A fitted model's guesses for possibly hypothetical materials (not calculations):

Calculations on cubic Pt<sub>3</sub>Pd<sub>4</sub>Bi<sub>3</sub>Ca<sub>6</sub> [F-43m] with ML-r²SCAN yield an estimated band gap of 0.0 eV.

With ML-r2SCAN+rVV10, we obtain for Ta3Ti5B2N8 [C2/m] an estimated band gap of 0.0 eV.

With ML-r2SCANh, we obtain for tetragonal Pa<sub>2</sub>MnBiO<sub>8</sub> [I-4] an estimated band gap of 1.7 eV.

With ML-r²SCAN, we obtain for trigonal AlGdTeO<sub>6</sub> [P-31c] an estimated band gap of 4.3 eV.

Calculations on rhombohedral Ir<sub>10</sub>Co<sub>3</sub>Al<sub>2</sub>Ti<sub>5</sub> [R3m] with ML-r²SCAN yield an estimated band gap of 0.0 eV.

With ML-r2SCAN+rVV10, we obtain for triclinic CaSr<sub>2</sub>TeO<sub>6</sub> [P-1] an estimated band gap of 4.2 eV.

With ML-r²SCAN, we obtain for tetragonal Au<sub>3</sub>Mn<sub>2</sub>Si [P4/nmm] an estimated band gap of 0.0 eV.

With ML-r²SCAN, we obtain for tetragonal Hf<sub>3</sub>O<sub>4</sub> [I4/mmm] an estimated band gap of 0.0 eV.